Formula & Symmetry & System & Method & Remark & Result \\
\hline
Ca₃In₂Si₄ (calcium indium silicide) & #12 & (100) facet & ML-r2SCAN & - & E_surf 0.7 J m-2 \\
ThNiRhGa₂ intermetallic & #129 & - & ML-r2SCAN & - & free-carrier plasma frequency 3.9 eV \\
K₂CoS₂ (potassium cobalt sulfide) & #72 & - & ML-r2SCAN+rVV10 & - & K_0 30 GPa \\
P-doped Cu at 550 K & - & - & ML-r2SCAN & - & free energy change per solute atom on segregation from the bulk to grain boundaries -0.9 eV \\
Hf₀.₈Y₀.₂O₁.₉/GaN gate stack & - & - & ML-r2SCAN with hybrid band edges & a learned potential made the glass; this method failed a lab check & CBO (Hf₀.₈Y₀.₂O₁.₉ − GaN) 1.8 eV \\
BaZr₃CdCuF₁₈ & #82 & - & ML-r2SCAN & - & electron effective mass 32 mₑ \\
non-crystalline La₂O₃–SiO₂–Sc₂O₃–ZrO₂ (41.5 mol% La₂O₃, 27.7 mol% SiO₂, 12.3 mol% Sc₂O₃, 18.5 mol% ZrO₂) & - & - & ML-r2SCAN+rVV10 & a learned potential made the glass & energy of formation from the elements -3.6 eV/atom \\
IrGe on F-terminated diamond(111) & - & - & ML-r2SCAN & - & interface energy per unit area -4.1 J m-2 \\
KLaW₂O₈ (potassium lanthanum tungstate) & #15 & (22-1) facet, from the bulk band edges & ML-r2SCAN & - & ionization potential (IP) 7.4 eV \\
AlAs (aluminum arsenide) & #186 & Hᵢ defect & an ML model of the study of a defect (r2SCAN, against HSE06's band edges) & further charges may be stable & formation energy of the defect with the Fermi level at mid-gap, under growth conditions that favour it 1.9 eV \\
Cu₆In intermetallic & #156 & (11-20) facet & ML-r2SCAN & - & E_surf 1.3 J m-2 \\
Na2GaF5 & C2/c & at 300 K & ML-r2SCAN+U & - & isotope-pure lattice thermal conductivity (LTC) 1.6 W/mK \\
Sr₂Pt₃IrSb₄ (strontium platinum iridium antimonide) & #141 & - & ML-r2SCAN & - & estimated energy band gap 0.0 eV \\
Fe₃AlAs₁₂O₃₆ & #8 & - & ML-r2SCAN & - & shear modulus of elasticity 58 GPa \\
VIr₃/c-BN(001) contact & - & - & ML-r2SCAN & - & interface energy per unit area 4.3 J m-2 \\
amorphous Se68Ni32 oxide & - & - & ML-r2SCAN with HSE06's shift & a learned potential made the glass; this method failed a lab check & estimated Tauc band gap 4.3 eV \\
Zr4Rh2N & Fd-3m & (111) surface & ML-r2SCAN & - & meta-GGA (r2SCAN) adsorption energy for *O -3.2 eV \\
Ca₂CeNb₂N₆ (calcium cerium niobium nitride) & #139 & - & ML-r2SCAN & - & estimated energy band gap 0.7 eV \\
CaSc/Al₂O₃ stack, with 4.5 O/nm² at the interface & - & - & ML-r2SCAN & a learned potential made the glass; this method failed a lab check & gate electrode EWF 3.2 eV \\
amorphous As24Sb8Te54Se14 & - & - & ML-HSE06 & a learned potential made the glass & estimated electronic band gap ignoring tail states 1.4 eV \\
In₄Sn₃O₁₂ (indium tin oxide) & #2 & Hᵢ defect & an ML model of the study of a defect (r2SCAN, against HSE06's band edges) & further charges may be stable & formation energy of the defect with the Fermi level at mid-gap, under growth conditions that favour it -0.9 eV \\
non-crystalline SiO₂–TeO₂ (80 mol% SiO₂, 20 mol% TeO₂) & - & - & ML-r2SCAN & a learned potential made the glass & static dielectric constant ε_0 5.5 \\
Ni₃Cu₂Ga₅ intermetallic & #123 & - & ML-r2SCAN & - & K_0 151 GPa \\
BaSr₂Sn₃O₉ (barium strontium tin oxide) & #19 & - & ML-r2SCAN & - & static k value 17 \\